A fitted model's guesses for possibly hypothetical materials:

IrSr–a-HfO₂ interface, with 4.5 O/nm² at the interface by ML-r²SCAN (remark: a learned potential made the glass; this method failed a lab check) -> effective work function (EWF) 3.55 eV
Ti₅SiSb₃ (space group Pnma) by ML-r²SCAN -> predicted band gap 0.00 eV